Please note that all values here are machine-learned estimates of the indicated method's results, not actual calculations or measurements. Some random noise has been added.

The segregation energy (negative when the best interface site is more stable than a site inside the semiconductor) obtained with estimated r2SCAN for Cu at an interstitial site at an interface site in the amorphous TiO2/Si(001) stack (remark: an idealized interface; a learned potential made the glass) is 0.1 eV.
Estimated interfacial dopant segregation energy for interstitial F at the junction of Rh and Si(001) (remark: an idealized interface) (estimated r2SCAN): about -1.79 eV.
The table lists the estimated r2SCAN segregation energy (energy change on moving the dopant from inside the semiconductor to its most stable interface site) for a single Mo interstitial at the junction of NiGe (MnP type) and Si(001) (remark: an idealized interface) as -1.90 eV.
The estimated r2SCAN segregation energy (negative when the best interface site is more stable than a site inside the semiconductor) for the Be-on-Si substitution where amorphous SiO2 meets Si(001) (remark: an idealized interface; a learned potential made the glass) is about -1.34 eV.
The estimated r2SCAN result for the interfacial segregation energy of the N_Si substitutional defect at the plane of contact between Y3Si5 and SiGe(001) (remark: an idealized interface) is -2.3 eV.
Result for one O atom in an interstitial position at the interface between amorphous Y0.8Ta0.2O1.7 and SiGe3(001) (remark: an idealized interface; a learned potential made the glass), estimated r2SCAN level, energy of segregation (dopant at the optimal interface site minus dopant in the semiconductor): -0.92 eV.
